Approximate values from a learned model for known or invented materials (not first-principles results):

Task: estimate the ML-HSE06 with spin-orbit coupling where it matters, averaged at 300 K, over all directions result for tetragonal Cs4ZnBeSn2Te8 (P4_2/nnm) (carriers: holes).
Answer: mean hole mass in HSE06 0.8 mₑ

Q: What does ML-r²SCAN+rVV10 with HSE06 band edges give for the Fm-3m CaS(100)/F-43m VFeSb(110) heterojunction?
A: The valence offset (film less substrate) is -1.9 eV.

Q: What does ML-r²SCAN+rVV10 give for triclinic Rb4Zn2CdAs2P2 (P-1) (remark: without LO-TO splitting)?
A: The top optical phonon is 392 cm-1.

Q: What does ML-DFT-r2SCAN give for Ti4C3Bi (Pmmm) (remark: without LO-TO splitting)?
A: The top optical phonon is 697 cm-1.

Task: estimate the ML-r²SCAN+rVV10 result for Ni(111) on Ru-ended RuSi(111) (caesium chloride structure) (remark: this method failed a lab check).
Answer: work of separation 3.8 J/m²

Task: estimate the ML-DFT-r2SCAN result for a solid solution of bismuth in copper at a temperature of 850 K.
Answer: free energy of segregation to grain boundaries -1.0 eV

Task: estimate the ML-r²SCAN+rVV10 with HSE06 band edges result for I4/mmm CaO2(001) on I4/mmm Ba2HfS4(001).
Answer: valence offset (film less substrate) -1.3 eV

Q: What does an ML model of the study of adsorption in HSE06 (starting from r²SCAN's structures) give for the (151) surface of orthorhombic NiBO3 (Cmcm)?
A: The adsorption energy of H by HSE06 is -2.1 eV.